Machine-learning estimates, not calculations

Q: What does ML-r2SCAN+rVV10 give for Ti(0001) (P63/mmc) with a Ni3Sn4(100) (C2/m) overlayer?
A: The work of separation (WoS) is 4.02 J m-2.